Learned estimates of DFT results for real and hypothetical materials (not simulated directly)

Crystal & Method & Work per unit area to rigidly separate the interface [J/m^2] \\
\hline
ZrS2 monolayer contacted by HfSiS & ML-r2SCAN+rVV10 & 0.27 \\